Estimates, from a fitted model

For each compound: ML-estimated highest phonon frequency ω_max [meV]; ML-estimated bulk modulus B [GPa]
Sb0.01Ga0.99S: 45.3, 31.9
CuSe2I: 27.0, 28.3
Hg0.9Cd0.1I: 23.2, 16.9
O7Se2Sr: 118, 36.1
Rb3B6IO10: 181, 51
RbGe2Au: 37.7, 27.8
Cu3O12Pt4Sr: 80.6, 204
NaO4TiTm: 96.9, 118
As2Be2Mn: 63.7, 67
Br4MnO10: 110, 22.2
BaTiS0.09O2.91: 79.5, 124
CaZrCl6 (Fm-3m): 43.9, 17.1
I5Pt2Tl: 21.9, 20.3
F3O4PSr3: 130, 77
AlSnTe: 45.1, 29.1
ZnGeO3: 88.7, 195
As0.3Sb1.7O3: 96.3, 31.3
Dy2Mg2O11SrTa2: 102, 153
NaNb3O13Ta2: 117, 158
N8Nb2ORb16: 84.7, 25.3
Gd2O5SrZn: 81.4, 128
Al2GeO4 (Pnma, no. 62): 108, 109
O4Sr2Zr: 81.4, 125
O29P12: 170, 37.6